Estimates, from a fitted model

Hint: CaSBr$_{4}$ has an ML-estimated refraction index of 2.0.
The ML-estimated Debye characteristic temperature of Ge$_{3}$Mo$_{4}$Re has a value of 470 K.
ML-estimated formation enthalpy of Ti$_{0.15}$Sn$_{0.85}$O$_{1.968}$ at 300 K: -2.12 eV per atom
The ML-estimated a lattice parameter of Sr2Zn2CoAs2O2 (I4/mmm) takes the value 4.222 Å.
The ML-estimated average atomic volume of NaLaPdO3 [C2/m] is close to 14.26 Å³.
The ML-estimated band gap of AlC$_{2}$H$_{6}$Se$_{0.9}$Te$_{0.1}$Cl$_{3}$ is roughly 3.7 electron-volts.
For V$_{0.9}$Cr$_{0.1}$: ML-estimated elastic constant C11 ≈ 256 gigapascals
In the case of Ca$_{3}$Nb$_{2}$O$_{8}$, the room-temperature ML-estimated melting point is 1996 K.